Machine-learning estimates (not first-principles results)

ML-r²SCAN+rVV10 shifted to the HSE06 gap run on monoclinic Rb₂Cd₂Po₂Se [C2/m] finished: optical absorption edge at 1 μm⁻¹ (direct transitions only) = 1.54 eV
ML-r²SCAN shifted to the HSE06 gap run on monoclinic FrTlF₄ [C2/c] finished: optical absorption edge at 1 μm⁻¹ (direct transitions only) = 4.79 eV
ML-r²SCAN shifted to the HSE06 gap run on orthorhombic Li₅GaO₄ [Pbca] finished: optical absorption edge at 1 μm⁻¹ (direct transitions only) = 5.88 eV
ML-r²SCAN+rVV10 shifted to the HSE06 gap run on orthorhombic KAgThTe₃ [Cmcm] finished: optical absorption edge at 1 μm⁻¹ (direct transitions only) = 2.18 eV
ML-r²SCAN shifted to the HSE06 gap run on monoclinic Tb(CF₃OI)₂(FCO₂)₃ [C2] finished: optical absorption edge at 1 μm⁻¹ (direct transitions only) = 4.05 eV
ML-r²SCAN+U shifted to the HSE06 gap run on orthorhombic SrMnSiO₄ [Pnma] finished: optical absorption edge at 1 μm⁻¹ (direct transitions only) = 5.15 eV
ML-r²SCAN+U shifted to the HSE06 gap run on triclinic NaSrNb₂Si₄O₁₂ [P1] finished: optical absorption edge at 1 μm⁻¹ (direct transitions only) = 1.51 eV
ML-r²SCAN shifted to the HSE06 gap run on monoclinic SrSi₂SnS₆ [C2/c] finished: optical absorption edge at 1 μm⁻¹ (direct transitions only) = 2.95 eV